Calculated results with some random noise added

wurtzite AlN (space group P63mc), Y occupying one Al site and Ga at a site normally held by Al side by side
functional: approximate HSE06
remark: at or just beyond a band edge in HSE06
transition level for 0/-1 relative to the VBM: 5.77 eV

monoclinic HfO2 (space group P21/c), Ba on Hf's site next to C on O's site
functional: approximate HSE06
remark: Ba_Hf–C_O(-2) has rearranged away from the named sites; the host may rearrange around Ba_Hf–C_O(-2)
transition level above valence band (+2/-2): 3.22 eV

4H-SiC, complex of Ga at a site normally held by Si and substitutional Ga on the Si site at nearest-neighbour separation
functional: approximate HSE06
ε(-1/-2) referenced to the valence band edge: 1.21 eV